Provenance: each value below was estimated by a machine-learned model emulating the named method, and none was calculated or measured. Some random noise has been added.

Next is a complex of platinum on the germanium site and nitrogen on the oxygen site (Pt_Ge–N_O) in rutile GeO₂ (P4₂/mnm, #136), where surrogate HSE06 puts the binding energy (positive if they attract) (between neutral defects) at 0.87 eV.
Density functional theory with surrogate HSE06 puts the binding energy (neutral pair from neutral constituents, energy released on pairing) for a nearest-neighbor B_Ga–Cl_N pair in GaN at 2.3 eV.
The entry for the complex formed by interstitial vanadium and As incorporated on the In sublattice in IGZO (P2/m, #10, alloy with ordered site occupancy) records the surrogate HSE06 pair binding energy (positive = bound) for neutral pair from neutral constituents as 2.02 eV.
The surrogate HSE06 functional places the defect binding energy (pair and separate parts all uncharged, positive means bound) for the 1NN complex of Cu at a site normally held by Mo with a single Se vacancy in 1L MoSe2 at 2.0 eV.
At the surrogate HSE06 level, the pair stabilization energy (energy saved by combining two neutral defects into a neutral complex) for the 1NN complex of the Sb_S substitutional defect with a single Mn adatom in 1L WS2 is 1.5 eV.
